Estimates for ideal, clean interfaces

Compound  Method  Remark  Interfacial work of separation [J/m^2]
BiTaO<sub>4</sub>(010) (Pnna) on Ge<sub>2</sub>ON<sub>2</sub>(110) (Cmc2<sub>1</sub>)  surrogate r2SCAN+rVV10  -  1.85
Os(0001) (P6<sub>3</sub>/mmc) on Ti(0001) (P6<sub>3</sub>/mmc)  surrogate r2SCAN+rVV10  -  6.22
Ca<sub>3</sub>PN(100) (Pm-3m) on CaTe(100) (Fm-3m)  surrogate r2SCAN+rVV10  -  1.02
V(100) (Im-3m) on HgCdTe<sub>2</sub>(100) (P-4m2) [zincblende (110)]  surrogate r2SCAN+rVV10  this method failed a lab check: work of separation  2.16
SbI<sub>3</sub>(01-12) (R-3) on AgYTe<sub>2</sub>(101) (P-42<sub>1</sub>m)  surrogate r2SCAN+rVV10  -  0.75
Cu(111) (Fm-3m) on WN(10-10) (P-6m2)  surrogate r2SCAN+rVV10  -  1.97
IrO<sub>2</sub>(101) (P4<sub>2</sub>/mnm) on Sr<sub>2</sub>Sn(101) (Pnma)  surrogate r2SCAN+rVV10  this method failed a lab check: work of separation  2.98
Pb(111) on TiC(110) (rock salt structure)  surrogate r2SCAN+rVV10  this method has passed no lab check, and failed one on pairs that react  2.02